Output of a DFT surrogate for materials that may not exist (not simulated directly)

When Ge2MoSe4S2 (Fdd2) is calculated with ML-HSE06, the high-frequency dielectric constant is 7.0. We ran ML-r²SCAN on triclinic Ca4Ge4Se5Te3 (P-1, #2) and found that its r2SCAN high-frequency relative permittivity is 11. We ran ML-HSE06 on Cd2TiO4 (I4/mcm) and found that its high-frequency dielectric constant is 4.1. We ran ML-HSE06 on orthorhombic As2Na2Pd (Cmcm, #63) and found that its high-frequency dielectric constant is 10. We ran ML-r²SCAN on triclinic AlBe2Bi3F14H4InNNa2 (P1, #1) and found that its r2SCAN high-frequency relative permittivity is 2.8. We ran ML-r²SCAN on SmBi2O4Cl (P4/mmm) and found that its high-frequency dielectric constant is 5.1. We ran ML-HSE06, on the structure from r2SCAN+U on orthorhombic BiCrGeO5 (P212121, #19) and found that its high-frequency dielectric constant is 4.6. When monoclinic Cl6Na3Tl (C2, #5) is calculated with ML-r²SCAN, the r2SCAN high-frequency relative permittivity is 2.8. When Ca12Bi7AlGe12O48 (R-3) is calculated with ML-HSE06, the high-frequency dielectric constant is 3.9. When monoclinic Ba4Hf2O11Sc2 (C2, #5) is calculated with ML-r²SCAN, the high-frequency dielectric constant is 4.3. We ran ML-r²SCAN on hexagonal BeHg6O8SnSr2 (P63mc, #186) and found that its r2SCAN high-frequency relative permittivity is 5.7. We ran ML-HSE06 on monoclinic GeO5SiZn (P21, #4) and found that its high-frequency dielectric constant is 2.9. We ran ML-HSE06 on Sr2ZrSnO6 (P21/c) and found that its high-frequency dielectric constant is 3.8. When ScTeP3S8 (Pc) is calculated with ML-r2SCAN and r2SCAN+rVV10, the high-frequency dielectric constant is 6.0. We ran ML-r²SCAN on triclinic Cs4Hf8O48P3Ta9 (P-1, #2) and found that its r2SCAN high-frequency relative permittivity is 3.4. We ran ML-r²SCAN on rhombohedral Cl13Mn3SZn5 (R-3, #148) and found that its r2SCAN high-frequency relative permittivity is 3.4.